Neural-network predictions for real and hypothetical materials (not first-principles results):

## Rh5AuCu4 (space group P4/mmm)
ML-r2SCAN results
imaginary part of the interband dielectric function at 1 eV: 49.7